Approximate values from a learned model for real and hypothetical materials (not calculations)

formula, method, remark, formation energy [eV/atom]
"melt-quenched amorphous silicon strontium oxynitride (Sr/(Si+Sr) = 0.18, N/(N+O) = 0.17)", ML-r²SCAN, a learned potential made the glass, -2.63
melt-quenched amorphous Ge0.13As0.13Te0.51S0.23, ML-r2SCAN+D3, a learned potential made the glass, -0.01